Machine-learning estimates, not calculations

Within estimated HSE06, tin substituting for gallium next to yttrium substituting for gallium in GaN is found to have a binding energy of the complex (Sn_Ga⁺ + Y_Ga⁰ ⇌ (Sn_Ga-Y_Ga)⁺, positive = bound) of -0.03 eV.

Bromine substituting for oxygen next to an oxygen vacancy in alpha-quartz SiO₂ was studied in surrogate HSE06, where its binding energy of the complex (Br_O⁰ + V_O⁰ ⇌ (Br_O-V_O)⁰, positive = bound) equals 1.11 eV.

Silver substituting for silicon next to a silicon antisite on the carbon site in 4H-SiC in P6₃mc was studied in ML-HSE06, where its binding energy of the complex (Ag_Si⁺ + Si_C⁺ + h⁺ ⇌ (Ag_Si-Si_C)³⁺, positive = bound) equals 2.64 eV.

Copper at an interstitial site next to fluorine at an interstitial site in cubic diamond (C) was studied in surrogate HSE06, where its binding energy of the complex (Cuᵢ⁰ + Fᵢ⁻ ⇌ (Cuᵢ-Fᵢ)⁻, positive = bound) equals 0.62 eV.

Li on Zr's site next to Sn on Zr's site in monoclinic ZrO2 in P21/c was studied in ML-predicted HSE06, where its binding energy of the complex (Li_Zr³⁻ + Sn_Zr²⁻ ⇌ (Li_Zr-Sn_Zr)⁵⁻, positive = bound) equals -0.68 eV.

Within ML-HSE06, copper at an interstitial site next to vanadium at an interstitial site in Si is found to have a binding energy of the complex (Cuᵢ⁰ + vanadiumᵢ⁰ ⇌ (Cuᵢ-vanadiumᵢ)⁰, positive = bound) of 0.93 eV.

Si on Ga's site next to interstitial Fe in zinc-blende GaAs in F-43m was studied in ML-estimated HSE06, where its binding energy of the complex (Si_Ga⁺ + Feᵢ⁺ ⇌ (Si_Ga-Feᵢ)²⁺, positive = bound) equals -0.33 eV.

Within surrogate HSE06, fluorine at an interstitial site next to nickel at an interstitial site in Ge is found to have a binding energy of the complex (E_F at the CBM, positive = bound) of 0.23 eV.

Lanthanum substituting for gallium next to scandium substituting for gallium in β-Ga₂O₃ in C2/m was studied in surrogate HSE06, where its binding energy of the complex (La_Ga⁺ + Sc_Ga⁰ ⇌ (La_Ga-Sc_Ga)⁺, positive = bound) equals 0.11 eV.

Within estimated HSE06, Sc on Hf's site next to interstitial N in monoclinic HfO2 in P21/c is found to have a binding energy of the complex (Sc_Hf⁻ + Nᵢ³⁺ ⇌ (Sc_Hf-Nᵢ)²⁺, positive = bound) of 1.4 eV.

Hafnium substituting for germanium next to sulfur substituting for oxygen in alpha-quartz GeO₂ in P3₁21 was studied in ML-estimated HSE06, where its binding energy of the complex (neutral pair from neutral constituents, positive = bound) equals -0.24 eV.

Within surrogate HSE06, copper substituting for molybdenum next to tantalum substituting for molybdenum in 2H-MoS₂ is found to have a binding energy of the complex (Cu_Mo⁰ + Ta_Mo⁻ + h⁺ ⇌ (Cu_Mo-Ta_Mo)⁰, positive = bound) of 0.34 eV.

Al on Zr's site next to a vacancy of Hf in HfZrO4 in Pc (an ordered alloy) was studied in surrogate HSE06, where its binding energy of the complex (Al_Zr⁻ + V_Hf²⁻ ⇌ (Al_Zr-V_Hf)³⁻, positive = bound) equals 0.49 eV.

Fluorine substituting for oxygen next to zirconium substituting for titanium in rutile (TiO₂) was studied in estimated HSE06, where its binding energy of the complex (neutral pair from neutral constituents, positive = bound) equals -0.08 eV.

Within ML-HSE06, silicon substituting for zinc next to fluorine at an interstitial site in ZnTe is found to have a binding energy of the complex (Si_Zn⁰ + Fᵢ⁻ ⇌ (Si_Zn-Fᵢ)⁻, positive = bound) of 0.36 eV.

Within ML-estimated HSE06, Fe on Al's site next to P on Al's site in α-Al2O3 in R-3c is found to have a binding energy of the complex (Fe_Al⁻ + P_Al²⁻ ⇌ (Fe_Al-P_Al)³⁻, positive = bound) of 0.24 eV.